Estimates, from a fitted model

For each compound: ML-estimated low-frequency dielectric constant; ML-estimated formation enthalpy [eV per atom]; ML-estimated fusion temperature [K]
AgBiCrWO$_8$ | 29, -1.60, 1082
La$_2$Zr$_2$GeO$_9$ | 21, -3.47, 2012
lithium zinc silicate | 6.8, -2.63, 1648
RbCu$_4$As$_3$O$_{12}$ | 8.0, -1.31, 1214
Sr$_{0.85}$Cd$_{0.15}$TaO$_2$N | 71, -2.50, 1943
As$_{0.96}$Cu$_{0.04}$ | 21, 0.01, 740
Ce$_{0.0158}$Ca$_2$Sm$_{0.0002}$TaYO$_{6.032}$ | 25, -3.52, 2646
Ba$_{1.92}$Nd$_{0.034}$Pr$_{0.006}$Ce$_{0.04}$MgTi$_2$O$_7$ | 34, -3.36, 1748
HgN2 | 12, 0.28, 623
YSnHO$_4$ | 14, -2.53, 1693
SrH$_4$S$_2$Br$_2$ | 8, -0.95, 545
ZnAlSiO$_4$(OH) (space group P2$_1$/c) | 7.5, -2.64, 1435
ScSeErO$_2$ | 18, -3.40, 2139
CaCo$_{0.92}$Al$_{0.04}$Pr$_{0.12}$Si$_{1.92}$O$_6$ | 9, -2.96, 1664
Sr$_5$Ta$_{3.8}$Nb$_{0.2}$O$_{15}$ (space group P$\bar{3}$m1) | 35, -3.31, 1980
MgC$_4$N$_6$ | 4.0, 0.04, 568
BaZrTa$_2$O$_8$ | 76, -3.35, 2126
Sr$_5$Ta$_{3.1}$P$_{0.9}$O$_{15}$ (space group P$\bar{3}$m1) | 24, -3.30, 2000
Ga2(SiP2)3 (space group C2/m) | 13, -0.35, 1312
SiSO$_4$ | 5.2, -2.08, 680
Gd(SeO$_4$)(OH) (space group C2/c) | 10, -1.96, 1093
MnC0.95Li0.05O3 | 9, -1.87, 1314
Ce$_2$Sn$_3$W$_9$O$_{36}$ | 15, -2.34, 1428
O$_7$I$_2$ (space group C2/c) | 7.5, -0.15, 483